Compound  Theory  Remark  Static dielectric constant
amorphous SiO2–TiO2–MgO (79 mol% SiO2, 14 mol% TiO2, 7 mol% MgO)  ML-r²SCAN  a learned potential made the glass  5.12
amorphous La51Hf26Al23 oxide  ML-r²SCAN  a learned potential made the glass  20.3
amorphous Ga90Mg10 oxide  ML-r²SCAN  a learned potential made the glass  11.1
amorphous Si0.95Y0.05O0.56N0.95  ML-r²SCAN  a learned potential made the glass  7.6
amorphous SiO2–ZnO–WO3 (72 mol% SiO2, 21 mol% ZnO, 7 mol% WO3)  ML-r²SCAN  a learned potential made the glass  5.22
amorphous Ta68Si25Zr7 oxide  ML-r²SCAN  a learned potential made the glass  13.4
amorphous Hf0.58Si0.24Sc0.14Al0.04O0.76N0.76  ML-r²SCAN  a learned potential made the glass  19.1
amorphous In2O3–SnO2–HfO2 (60 mol% In2O3, 25.6 mol% SnO2, 14.4 mol% HfO2)  ML-r²SCAN  a learned potential made the glass  16.5
amorphous Al0.68Mg0.23B0.09O0.34N0.7  ML-r²SCAN  a learned potential made the glass  9.7
amorphous Nb52In48 oxide  ML-r²SCAN  a learned potential made the glass  19.9
amorphous Y0.82Sc0.18O0.56N0.63  ML-r²SCAN  a learned potential made the glass  21.6
amorphous Al59P10Te20Se11  ML-r²SCAN  a learned potential made the glass  12.8